* orthorhombic SnBa2(001) (Pnma): ML-RPBE E_ads(H) from RPBE 0.0 eV
* monoclinic SnMnCr2N (P2_1): ML-r2SCAN, quasi-harmonic to first order r²SCAN orientation-averaged coefficient of linear thermal expansion at 300 K 13 ×10⁻⁶ K⁻¹